Estimated by a model fitted to DFT

1. Ibam Ba2ZnSb2(110) on P42/nmc HfO2(100): ML-predicted r2SCAN+rVV10 work of separation 0.66 J/m²
2. BaF2(110) [Fm-3m] on top of CdS(100) [F-43m]: ML-predicted r2SCAN+rVV10 work of separation 0.62 J/m²
3. Rh2S3(010) [Pbcn] on top of KI(110) [Fm-3m]: ML-predicted r2SCAN+rVV10 work of separation 0.37 J/m²
4. YPt2(111) [Fd-3m] on top of Pt3Si(110) [C2/m]: ML-predicted r2SCAN+rVV10 work of separation 4.19 J/m²
5. Ir2P(100) [Fm-3m] on top of MoB(001) [I4_1/amd]: ML-predicted r2SCAN+rVV10 work of separation 5.69 J/m²
6. R-3m RbNdO2(0001) on Fm-3m LiCl(100): ML-predicted r2SCAN+rVV10 work of separation 0.23 J/m²
7. Li(110) on top of Mo-terminated SrMoO3(001): ML-predicted r2SCAN+rVV10 (remark: this method has passed no lab check, and failed one on pairs that react) work of separation 1.7 J/m²
8. LaOBr(001) [P4/nmm] on top of CaPdF6(11-20) [R-3]: ML-predicted r2SCAN+rVV10 work of separation 0.49 J/m²